Calculated results with some random noise added

* monoclinic HfO2 in P21/c, C on O's site next to interstitial H: approximate HSE06 association energy (> 0 is attractive) for Fermi level in the middle of the gap 1.75 eV
* corundum (Al2O3), zinc-nitrogen pair (Zn_{Al}–N_{O}): approximate HSE06 (remark: the host may rearrange around N_O–Zn_Al(+3)) association energy (> 0 is attractive) for (N_{O}-Zn_{Al})³⁺ formed from N_{O}³⁺ + Zn_{Al}⁰ 1.81 eV